AcBr3(10-10) [P63/m]/InSe(0001) [P63/mmc] interface | ML-r2SCAN+rVV10 with HSE06 band edges | valence band step from InSe to AcBr3: -2.03 eV
BeO(10-10) [P63mc]/CuInS2(101) [I-42d] interface | ML-r2SCAN+rVV10 with HSE06 band edges | valence band step from CuInS2 to BeO: -3.16 eV
Si2N2O(110) [Cmc21]/Cu2CdSiSe4(110) [Pmn21] interface | ML-r2SCAN+rVV10 with HSE06 band edges | valence band step from Cu2CdSiSe4 to Si2N2O: -1.72 eV
Cu3NbSe4(100) [P-43m]/CdSe(110) [F-43m] interface | ML-r2SCAN+rVV10 with HSE06 band edges | valence band step from CdSe to Cu3NbSe4: 0.47 eV
P63mc InN(10-10) on P-3m1 HfS2(0001) | ML-r2SCAN+rVV10 with HSE06 band edges | valence band step from HfS2 to InN: 0.61 eV
RbCl(100) [Fm-3m]/CdTe(110) [F-43m] interface | ML-r2SCAN+rVV10 with HSE06 band edges | valence band step from CdTe to RbCl: -2.56 eV
NbO2(100) [I41/a]/CaHBr(001) [P4/nmm] interface | ML-r2SCAN+rVV10 with HSE06 band edges | valence band step from CaHBr to NbO2: 2.32 eV
Zr2N2S(0001) [P63/mmc]/RbN3(001) [I4/mcm] interface | ML-r2SCAN+rVV10 with HSE06 band edges | valence band step from RbN3 to Zr2N2S: 1.53 eV